amorphous Ga16As12S72; ML-r2SCAN (remark: a learned potential made the glass); static dielectric constant 8.3
amorphous Se65P21Al14 oxide; ML-r2SCAN (remark: a learned potential made the glass); static dielectric constant 7.6
amorphous Zn63Sn24W9Ca4 oxide; ML-r2SCAN (remark: a learned potential made the glass); static dielectric constant 14.9
amorphous As32Mg10Se32S26; ML-r2SCAN (remark: a learned potential made the glass); static dielectric constant 10.7